{"compound": "PbTi2SnO6", "space_group": "R3m", "system": "neutral Sn vacancy, Sn-rich", "method": "ML-r2SCAN", "defect formation energy [eV]": 1.72}